Estimated by a model fitted to DFT

TiN (Fm-3m), vacancy-mediated iron diffusion, rock-salt, on N's site, paired with a vacancy of N
functional: ML-estimated r2SCAN
migration enthalpy: 4.31 eV

HfO2 (P21/c), N migration by the interstitial mechanism, monoclinic, charge -1
functional: ML-predicted r2SCAN
activation energy for migration: 1.99 eV

In2O3 (Ia-3), As atom at an interstitial site, q = -1, bixbyite
functional: estimated r2SCAN
rate-limiting migration barrier: 1.43 eV

ZnO, Sr_i, q = +2, wurtzite
functional: ML-estimated r2SCAN
migration energy: 0.7 eV

SiC (P63mc), N_Si–V_Si pair in charge state -1, 4H
functional: estimated r2SCAN
long-range migration barrier: 6.26 eV

La2O3 (P-3m1), Si migration by the interstitial mechanism, hexagonal, charge +2
functional: ML-estimated r2SCAN
rate-limiting migration barrier: 1.7 eV

BAs (F-43m), Pt migration by the interstitial mechanism, zinc-blende, charge +2
functional: ML-estimated r2SCAN
energy barrier for diffusion (excluding formation): 1.65 eV

YF3, mobile interstitial Sn, q = +2, orthorhombic
functional: estimated HSE06
migration barrier: 1.48 eV

CdTe, Ti in interstitial configuration in the 0 charge state, zinc-blende
functional: ML-r2SCAN
rate-limiting migration barrier: 0.89 eV

ZnTe (F-43m), Mo migration by the vacancy mechanism, zinc-blende, on Zn's site, paired with a vacancy of Zn, charge +2
functional: estimated r2SCAN
diffusion barrier: 1.78 eV

C, interstitially diffusing Br, q = 0, diamond-cubic
functional: ML-r2SCAN
migration barrier: 5.01 eV

Ge (Fd-3m), Cl hopping via vacancies, diamond-cubic, on Ge's site, paired with a vacancy of Ge, charge -1
functional: ML-r2SCAN
long-range migration barrier: 1.48 eV

GeO2 (P42/mnm), arsenic migration by the interstitial mechanism, rutile, charge -1
functional: estimated r2SCAN
migration barrier: 0.98 eV

ZrO2 (P21/c), Co migration by the interstitial mechanism, monoclinic, charge +1
functional: ML-estimated HSE06
hopping barrier for long-range diffusion: 2.78 eV

MgO (Fm-3m), Sr migration by the vacancy mechanism, rock-salt, on Mg's site, paired with a vacancy of Mg, charge -2
functional: ML-estimated r2SCAN
migration barrier: 2.54 eV

WSe2 (P63/mmc), Au_int with charge +1, bulk 2H
functional: ML-r2SCAN
long-range migration barrier: 0.71 eV

bixbyite Sc2O3, S on interstitial sites in charge state +2
functional: surrogate r2SCAN
migration barrier: 1.86 eV

Si, Ca_Si–V_Si pair in the -1 charge state, diamond-cubic
functional: ML-predicted HSE06
migration barrier: 2.56 eV

bixbyite Y2O3, mobile interstitial Cl in charge state -1
functional: ML-HSE06
migration barrier: 1.52 eV

zinc-blende AlAs, interstitial Ge atoms with charge 0
functional: estimated r2SCAN
diffusion barrier: 0.91 eV

Al (Fm-3m), B_Al–V_Al pair, fcc
functional: estimated r2SCAN
diffusion barrier: 1.19 eV

crystalline InGaZnO4, with Ga and Zn ordered in rows, Co in interstitial configuration in charge state +1
functional: surrogate r2SCAN
long-range migration barrier: 0.43 eV

Cu2O, Re(i), q = 0, cuprite
functional: ML-estimated HSE06
migration barrier: 0.96 eV

ZnS (F-43m), interstitial Mo atoms carrying total charge 0, zinc-blende
functional: ML-predicted r2SCAN
energy barrier for diffusion (excluding formation): 1.07 eV